Learned estimates of DFT results for possibly hypothetical materials (not simulated directly):

Crystal; Symmetry; Functional; Least unscreened plasma energy over polarisations [eV]
BaPtPdGe2; I-4m2; ML-r²SCAN; 3.76
Ti2Ir3Mn2; R-3m; ML-r²SCAN; 2.67
YPdIn; Imm2; ML-r²SCAN; 2.75
Cu3Mg3PtGa2; P-62m; ML-r²SCAN; 5.04
La3Ru2Au4; C2/m; ML-r²SCAN; 2.18
Pt2AuFe4; Cmmm; ML-r²SCAN; 5.09
NdNi2Pt3; P6/mmm; ML-r²SCAN; 4.17
Sc3PtCu2Ga3; P-62m; ML-r²SCAN; 2.65
Cu5GaZn2; Pbam; ML-r²SCAN; 8.09
SrGePd9Pt; R-3m; ML-r²SCAN; 2.46
BaSrV5GeTeW3; R3m; ML-r2SCAN+rVV10; 0.93
Ba2PtSi2; C2/m; ML-r2SCAN+rVV10; 1.32
Pd4Cu4Au3; Immm; ML-r²SCAN; 5.58
Y3Zr2V9; Immm; ML-r²SCAN; 1.62
Sr2PdIrSi2; P-4m2; ML-r²SCAN; 2.82
Pa2Sb3Ir; P6_3/mmc; ML-r²SCAN; 1.53
La8Zr3Sc3PdN13; P4/mmm; ML-r²SCAN; 1.73
SrRhPdP2; I-4m2; ML-r²SCAN; 3.38
Ti2TaSn; Cmcm; ML-r²SCAN; 2.58
Sr4GaSnN2; Amm2; ML-r²SCAN; 0.34
La3Au2B2Co3; I4/mmm; ML-r²SCAN; 1.98
CrCoRh2; I4/mmm; ML-r²SCAN; 5.08
ordered Hf5.25Zr0.75Sb2Au; P-62m; ML-r²SCAN; 1.46
Ga2Ta5N3; R-3m; ML-r²SCAN; 1.92
Sr3Y14Si10Ni9; Imm2; ML-r²SCAN; 0.92
Sc2SiPt2; P4/mbm; ML-r²SCAN; 3.62
Hf4GaC2Sb; P-6m2; ML-r²SCAN; 2.48
Sr2Ir12P7; I4/mcm; ML-r²SCAN; 1.77
Y3OIn3Si2; P-62m; ML-r²SCAN; 2.49
Ca4SiZn; P4/mmm; ML-r²SCAN; 2.29
Zr3Ag2Zn8; Cmmm; ML-r²SCAN; 2.78
Ca8Al21Ag4Ir7; Pmm2; ML-r²SCAN; 1.58